Estimates for ideal, clean interfaces

surrogate r2SCAN+rVV10 gives AlGaN2(010) [wurtzite (10-10)] covered by β-Co(100) (remark: this method failed a lab check: work of separation) an ideal work of separation (W_sep) of 2.43 J m⁻².
surrogate r2SCAN+rVV10 predicts that P63mc GaN(10-10) on R-3m Sr3P2O8(0001) has an ideal work of separation (W_sep) of 0.87 J m⁻².
surrogate r2SCAN+rVV10 gives RuB2(100) covered by Zr5Te4(110) an ideal work of separation (W_sep) of 1.87 J m⁻².
surrogate r2SCAN+rVV10 predicts that ScAs(100) covered by RuO2(101) has an ideal work of separation (W_sep) of 1.73 J m⁻².
surrogate r2SCAN+rVV10 gives KCuO2(110) covered by PtCoO2(01-12) (remark: this method failed a lab check: work of separation) an ideal work of separation (W_sep) of 0.89 J m⁻².
surrogate r2SCAN+rVV10 gives Fm-3m HfC(100) on Pnma NiSi(011) an ideal work of separation (W_sep) of 2.7 J m⁻².
surrogate r2SCAN+rVV10 gives HoAs(100) covered by YZn(100) an ideal work of separation (W_sep) of 1.93 J m⁻².
surrogate r2SCAN+rVV10 predicts that Sb(0001) covered by Y5Si3(0001) has an ideal work of separation (W_sep) of 1.64 J m⁻².
surrogate r2SCAN+rVV10 gives Cr(110) on TiAl-terminated Ti3AlC(111) (remark: this method has passed no lab check, and failed one on pairs that react) a separation work of 4.42 J m⁻².
surrogate r2SCAN+rVV10 predicts that Pm-3m ScAl3(100) on P-1 HfZrO4(101) [baddeleyite (-101)] (remark: this method failed a lab check: work of separation) has an ideal work of separation (W_sep) of 1.5 J m⁻².
surrogate r2SCAN+rVV10 predicts that rhombohedral InSe(0001) covered by LiTaO3(11-20) has an ideal work of separation (W_sep) of 0.27 J m⁻².
surrogate r2SCAN+rVV10 predicts that MnPt(110) covered by NbRu(111) has an ideal work of separation (W_sep) of 4.08 J m⁻².
surrogate r2SCAN+rVV10 gives PaN(100) covered by Y3Ge5(011) an ideal work of separation (W_sep) of 1.83 J m⁻².
surrogate r2SCAN+rVV10 predicts that AuSn(10-10) covered by PrH2(111) has an ideal work of separation (W_sep) of 1.39 J m⁻².
surrogate r2SCAN+rVV10 predicts that Ga2Te5(100) covered by AlB2(10-12) (remark: this method failed a lab check: work of separation) has an ideal work of separation (W_sep) of 0.69 J m⁻².
surrogate r2SCAN+rVV10 gives P63/mmc InSe(0001) on P-3m1 SrMg2Sb2(0001) an ideal work of separation (W_sep) of 0.32 J m⁻².